ML-r2SCAN meta-GGA predicts that tetragonal TiBa2SiP4 (space group I-4) has a K0 of 55 GPa.